Estimates for ideal, clean interfaces

Formula & Method & Remark & Work of separation W_sep [J/m2] \\
\hline
YGe(001) (Cmcm) covered by CoSi(100) (P2_13) & ML-r²SCAN+rVV10 & - & 2.27 \\
Ti2InN(0001) (P6_3/mmc) covered by Pd3Sn(111) (Pm-3m) & ML-r²SCAN+rVV10 & - & 4.25 \\
PbTiO3(100) (Pm-3m) covered by NaInS2(10-14) (R-3m) & ML-r²SCAN+rVV10 & - & 1.21 \\
Ti3O(10-10) (P-31c) covered by LaZn(111) (Pm-3m) & ML-r²SCAN+rVV10 & - & 2.72 \\
LiBr(110) (Fm-3m) covered by GdAlO3(001) (Pnma) & ML-r²SCAN+rVV10 & - & 1.3 \\
Fm-3m Au(110) on P4/nmm BaHI(001) & ML-r²SCAN+rVV10 & this method failed a lab check: work of separation & 0.52 \\
La(111) on a NiSi2(111) substrate & ML-r²SCAN+rVV10 & this method has passed no lab check, and failed one on pairs that react & 2.79 \\
ZrC(100) (Fm-3m) covered by ZrRu(100) (Pm-3m) & ML-r²SCAN+rVV10 & - & 4.66 \\